Within ML-HSE06, RuSe6Br3 in R-3c, No. 167 is found to have an optical permittivity ε_opt of 7.15.

Within ML-HSE06, KNa4FeO4 in Pbca is found to have an optical permittivity ε_opt of 2.82.

Within ML-r²SCAN and r²SCAN+rVV10, Na4CdP2 in Pmn2_1, No. 31 is found to have an optical permittivity ε_opt of 7.08.

Within ML-HSE06, ThH2Br2 in R-3m is found to have an optical permittivity ε_opt of 4.57.